ML-r2SCAN+rVV10 predicts that Dy$_6$AgSi$_2$ in Immm (remark: 4f levels left out) has a predicted band gap of 0.00 eV.